Estimates from a network trained on simulations for possibly hypothetical materials (not first-principles results):

a-Al38.9Sc4.3O40.9N15.9 by ML-r2SCAN with HSE06's shift (remark: a learned potential made the glass; this method failed a lab check) -> estimated Tauc gap 4.70 eV
a-Ba-Zr-Hf-O (cation ratio Ba:Zr:Hf = 55:35:10) by ML-r2SCAN with HSE06's shift (remark: a learned potential made the glass; this method failed a lab check) -> estimated Tauc gap 4.99 eV
amorphous Te54Si33Lu13 oxide by ML-r2SCAN with HSE06's shift (remark: a learned potential made the glass; this method failed a lab check) -> estimated Tauc gap 3.85 eV
a-Nb-Ga-W-O (cation ratio Nb:Ga:W = 70:20:10) by ML-r2SCAN with HSE06's shift (remark: a learned potential made the glass; this method failed a lab check) -> estimated Tauc gap 4.17 eV
a-Sn-In-Al-Hf-O (cation ratio Sn:In:Al:Hf = 30:30:25:15) by ML-r2SCAN with HSE06's shift (remark: a learned potential made the glass; this method failed a lab check) -> estimated Tauc gap 3.14 eV
amorphous Fe80Sr20 oxide by ML-r2SCAN with HSE06's shift (remark: a learned potential made the glass; this method failed a lab check) -> estimated Tauc gap 3.98 eV
a-Si-Zr-Y-O (cation ratio Si:Zr:Y = 52:28:20) by ML-r2SCAN with HSE06's shift (remark: a learned potential made the glass; this method failed a lab check) -> estimated Tauc gap 5.75 eV
amorphous Ge8P9Se74Te9 by ML-r2SCAN with HSE06's shift (remark: a learned potential made the glass; this method failed a lab check) -> estimated Tauc gap 1.34 eV
a-Sn-Mg-W-O (cation ratio Sn:Mg:W = 66:22:12) by ML-r2SCAN with HSE06's shift (remark: a learned potential made the glass; this method failed a lab check) -> estimated Tauc gap 3.27 eV
amorphous B16Sb6S50Te28 by ML-r2SCAN with HSE06's shift (remark: a learned potential made the glass; this method failed a lab check) -> estimated Tauc gap 1.04 eV
a-Te-Mg (34 at.% Mg, balance Te) by ML-r2SCAN with HSE06's shift (remark: a learned potential made the glass; this method failed a lab check) -> estimated Tauc gap 1.56 eV
a-Se-Pb-Sn (25 at.% Pb and 3 at.% Sn, balance Se) by ML-r2SCAN with HSE06's shift (remark: a learned potential made the glass; this method failed a lab check) -> estimated Tauc gap 1.12 eV